| crystal | symmetry | functional | result |
|---|---|---|---|
| Al6SbTe2S3 | C2/m | ML-r2SCAN | reflectance at a wavelength of 633 nm 29.0 % |
| AuIr2AlY4CN | P-1 | ML-r2SCAN | Poisson coefficient 0.327 |